{"compound": "Sc3Ni8Ge", "space_group": "R3m", "system": "neutral point defect V_{Ge}, at the Ge-rich extreme", "method": "ML-r2SCAN meta-GGA", "ΔE_f [eV]": 1.52}